Machine-learning estimates for real and hypothetical materials (not simulated directly).

With ML-r²SCAN, we obtain for BaSeWO6 [Amm2] an estimated bandgap energy of 3.66 eV.
Calculations on AlNi3Sc2 [P6_3/mmc] with ML-PBEsol yield an estimated bandgap energy of 0.00 eV.